Machine-learning estimates, not calculations

| Crystal | Space group | System | Method | Remark | Result |
|---|---|---|---|---|---|
| wurtzite ZnO | P63mc | Ag on Zn's site next to Cu on Zn's site | ML-predicted HSE06 | - | energy gain upon Ag_Zn(+1) + Cu_Zn(0) → Ag_Zn–Cu_Zn(+1) 0.25 eV |
| wurtzite BeO | P63mc | complex of substitutional Mo on the Be site and an empty O lattice site at nearest-neighbour separation | estimated HSE06 | shallow levels aren't counted | ε(-2/-3) − E_V 8.24 eV |
| bulk hexagonal BN | - | complex of substitutional beryllium on the boron sublattice and a tungsten atom occupying a boron site | ML-HSE06 | - | binding energy of the pair in charge state 0 1.23 eV |
| monoclinic ZrO2 | - | complex of C at a site normally held by O and the B-on-Zr substitution at nearest-neighbour separation | ML-HSE06 | - | binding energy (positive if they attract) (B_Zr(-1) + C_O(+4) → B_Zr–C_O(+3)) 4.28 eV |